# Estimates from a network trained on simulations

Calculations on Sr2MnO2F2 (I4/mmm) with ML-r2SCAN meta-GGA yield a single-crystal elastic constant C66 of 57.4 GPa.

With ML-r²SCAN+rVV10, we obtain for a P42/mnm TiO2 (100)/I-42d AgAlTe2 (101) junction a shortest interfacial contact distance of 1.82 Å.

With ML-r2SCAN meta-GGA, we obtain for Ti6GeGa2 (P1) a best-axis ρλ of 20.5 ×10⁻¹⁶ Ω m².

With ML-r2SCAN meta-GGA, we obtain for Ca3Mo2O9 (R-3c) a single-crystal elastic constant C12 of 83 GPa.

Calculations on Bi2ZnP2 (C2/m) with ML-r2SCAN meta-GGA yield a colour parameter L* of 77.4.

With ML-r2SCAN meta-GGA, we obtain for NbO(SbO4) (Cc) an energy separation to the next conduction band of 0.65 eV.

Calculations on LiZn3InS5 (C2/m) with ML-r²SCAN+rVV10 yield a net magnetization of 0.000 μB per atom.

With ML-r²SCAN+rVV10 shifted to the HSE06 gap, we obtain for CsSn2F5 (I4/mmm) a maximum theoretical PV efficiency for a 0.5-micrometer-thick absorber (direct absorption only) of 0.0 %.

With ML-HSE06 with spin–orbit coupling, we obtain for the ZnS/MgS heterojunction, coherently strained to (001)-oriented GaAs an estimated bandgap of MgS of 4.54 eV.

Calculations on Ti2Zn5Ga5Ni4W4 (P-3m1) with ML-r2SCAN meta-GGA yield a spin polarisation of the current of 3 %.

Calculations on CsCa12EuO10F5 (P-31c) (at 300 K) with ML-r2SCAN meta-GGA yield a κL of 3.6 W/mK.

Calculations on Y4ZnAu5 (P4/mmm) with ML-r2SCAN meta-GGA yield a 400–700 nm absorption cross section per volume of a sphere in water in the small-particle limit of 29.6 μm²/μm³.